Estimates, from a fitted model

For each compound: ML-estimated energy of formation [eV/atom]; ML-estimated Debye temperature θ_D [K]; ML-estimated highest phonon frequency [meV]
ScClO: -3.34 358 74.9
CsBiCl₄: -1.49 131 33.9
Sc₅N₃: -1.69 590 66.0
Pm-3m ScPb₃: -0.33 125 17.5
NiAu₂: 0.03 221 24.8
CrTeO₄: -1.68 478 100
Rh₂B: -0.26 371 64.6
Pr₂Pt: -0.83 169 17.8